Estimated by a model fitted to DFT

formula, theory, remark, result
film of CdTe(110) (F-43m) on GaN(100) (F-43m), ML-estimated r2SCAN+rVV10, -, work of separation (WoS) 1.72 J/m²
Pm-3m PrHg(110) on Pn-3m SiC2N4(110), ML-estimated r2SCAN+rVV10, this method failed a lab check: work of separation, work of separation (WoS) 1.07 J/m²
film of Ni3Ge(100) (Pm-3m) on NbAs(103) (I41md), ML-estimated r2SCAN+rVV10, -, work of separation (WoS) 3.82 J/m²
I-43d Y2C3(100) on P4/mmm SrNb4O6(001), ML-estimated r2SCAN+rVV10, -, work of separation (WoS) 1.72 J/m²
film of LuS(100) (Fm-3m) on BaTiO3(100) (P4mm), ML-estimated r2SCAN+rVV10, this method failed a lab check: work of separation, work of separation (WoS) 1.81 J/m²
interface between TiN(001) and TaC(001), ML-estimated r2SCAN+rVV10, "this method has passed no lab check, and failed one on pairs that react", interfacial cleavage energy 1.3 J/m²
Pnma Nb2C(011) on P63/mmc NiAs(10-11), ML-estimated r2SCAN+rVV10, -, work of separation (WoS) 2.89 J/m²
Fm-3m Pt(111) on I4/mmm NbPd3(112), ML-estimated r2SCAN+rVV10, -, work of separation (WoS) 4.88 J/m²
film of VIr3(110) (Pm-3m) on SiC2N4(110) (Pn-3m), ML-estimated r2SCAN+rVV10, this method failed a lab check: work of separation, work of separation (WoS) 1 J/m²
film of Pd7Se4(100) (P21212) on Hf3Ge(100) (P42/n), ML-estimated r2SCAN+rVV10, -, work of separation (WoS) 4.27 J/m²
film of Ni2Ge(001) (Pnma) on Pd3S(001) (Cmcm), ML-estimated r2SCAN+rVV10, -, work of separation (WoS) 2.91 J/m²
interface between Al(111) and CaWO4(112), ML-estimated r2SCAN+rVV10, this method failed a lab check: a work of adhesion's change between two substrates, interfacial cleavage energy 0.65 J/m²
film of Pt(111) (Fm-3m) on ZrRh3(110) (Pm-3m), ML-estimated r2SCAN+rVV10, -, work of separation (WoS) 4.29 J/m²
film of Co2B(101) (I4/mcm) on TaC(100) (Fm-3m), ML-estimated r2SCAN+rVV10, -, work of separation (WoS) 3.49 J/m²
film of RbYS2(11-20) (R-3m) on TeO2(100) (P41212), ML-estimated r2SCAN+rVV10, -, work of separation (WoS) 0.86 J/m²
Pm-3m Ti3AlC(100) on F-43m ScNiSb(110), ML-estimated r2SCAN+rVV10, this method failed a lab check: work of separation, work of separation (WoS) 2.41 J/m²
film of La(0001) (P63/mmc) on SrF2(111) (Fm-3m), ML-estimated r2SCAN+rVV10, this method failed a lab check: work of separation, work of separation (WoS) 0.63 J/m²
W(110) on B-ended MoB2(0001) (rhombohedral MoB2 structure), ML-estimated r2SCAN+rVV10, "this method has passed no lab check, and failed one on pairs that react", interfacial cleavage energy 5.23 J/m²
film of Ta(110) (Im-3m) on SnSb2Te4(0001) (R-3m), ML-estimated r2SCAN+rVV10, this method failed a lab check: work of separation, work of separation (WoS) 2.66 J/m²
C2/m Pt3Si(10-1) on Pm-3m ZrRh3(100), ML-estimated r2SCAN+rVV10, -, work of separation (WoS) 4 J/m²
Pm-3m AuZn(110) on R-3m NaRhO2(10-14), ML-estimated r2SCAN+rVV10, this method failed a lab check: work of separation, work of separation (WoS) 1.86 J/m²
film of BaCu2Se2(001) (Pnma) on YPtSb(110) (F-43m), ML-estimated r2SCAN+rVV10, -, work of separation (WoS) 1.64 J/m²
Fm-3m ThP(100) on Fd-3m TiW(100) [bcc (100)], ML-estimated r2SCAN+rVV10, -, work of separation (WoS) 2.48 J/m²
film of LaBi(100) (Fm-3m) on TiSi2(111) (Fddd), ML-estimated r2SCAN+rVV10, -, work of separation (WoS) 1.31 J/m²